Estimates, from a fitted model

# ML-estimated shear modulus G [GPa]
Zn0.9Sr0.1CO3: 46.4
Cu2Ga0.05As0.95S3 (Imm2): 26.1
TeHfV: 42.7
Ni2TiO4: 75
ScCo2Sb2Pd: 50.0
Mg0.8Ni1.2SiO4: 87
Li4Ca2As2O9: 46.4
Pr3Ni3Bi4: 31.3
HoH2O2: 43.1
Ho2V2Ag2O9: 34.8
FePdF6 (R-3): 26.3
NdSi2Ru1.6Ir0.4: 82
Mg1.95Y0.05Sn: 31.1
I0.8Ti0.2Se1.92: 8.6
Li6BrNO5: 21.7
Rb3InP2: 9.3
Li3CrF6 (P21/c): 33.8
PrNi0.96Pt0.04: 16.5
KYbO2: 49.0
Zr5Sn2C3: 93
Cs2P4O1.1S9.9: 6.8
NbC0.8676N0.0964: 184
Cu2SiO4: 54
Mg2CO4: 64
Ba0.92Ni4Sb3.37Sn8.63: 39.8
MgSb: 23.4
ScF2: 40.6
Mn2AlTe2 (Cmmm): 19.4
In2CS: 39.6
Ba3Sm4Gd6Al6O27: 81
Lu4Ge5Co2Cd2: 55
SrSm2Y2O7: 70